# ML estimates for possibly hypothetical materials (not first-principles results)

Calculations on monoclinic Ti2Se3(001) surface [No. 15] with an ML model of the study of adsorption in HSE06+D4 (starting from r2SCAN's structures) yield a hydrogen adsorption energy E_ads at the HSE06-D4 level of 0.14 eV.
With ML-r2SCAN, we obtain for orthorhombic ScOsAl2(010) surface [No. 63] a ΔE_ads(CO) at the r²SCAN level of -1.85 eV.
With ML-r2SCAN, we obtain for cubic InPd2Sb(110) surface [No. 225] a r²SCAN ΔE_ads(S) of -0.67 eV.
With an ML model of the study of adsorption in HSE06+D4 (starting from r2SCAN's structures), we obtain for the (001) surface of HgRu9 [P21] a nitrogen adsorption energy E_ads at the HSE06-D4 level of 1.72 eV.
With an ML model of the study of adsorption in HSE06+D4 (starting from r2SCAN's structures), we obtain for rhombohedral FeIr4Si(02-21) surface [No. 166] an oxygen adsorption energy E_ads at the HSE06-D4 level of -0.02 eV.
Calculations on the (001) surface of MgMoO4·H2O [P-1] with ML-RPBE yield an OH adsorption energy (RPBE) of 2.26 eV.
Calculations on tetragonal SrIr2O5(101) surface [No. 136] with ML-RPBE yield a H adsorption energy (RPBE) of -0.86 eV.
With ML-RPBE, we obtain for monoclinic Ca2LuGa7Au4(001) surface [No. 12] a N adsorption energy (RPBE) of 0.10 eV.